{"formula": "La2CoGaBi", "sg": "P4/mmm", "xc": "ML-r2SCAN meta-GGA", "cohesive energy per atom with spin-orbit coupling (SOC) [eV/atom]": 4.07}
{"formula": "BiSi2GaSe4", "sg": "I-42m", "xc": "ML-r2SCAN with spin–orbit coupling", "spin-splitting coefficient αCB [eV Å]": 0.8365}
{"formula": "LaZrRuB2", "sg": "P-42m", "xc": "ML-r2SCAN meta-GGA", "volume-specific absorption cross-section σ_abs/V of a small sphere in H₂O (700–1350 nm) [μm²/μm³]": 5.56}
{"formula": "ScInSeS", "sg": "P-6m2", "xc": "ML-r2SCAN and r2SCAN+rVV10", "reflectivity below the band gap": 0.267}